{"formula": "rhombohedral Mg₃Ir₄Al", "sg": "#166", "xc": "ML-DFT-r2SCAN", "elastic stiffness constant C13 [GPa]": 105}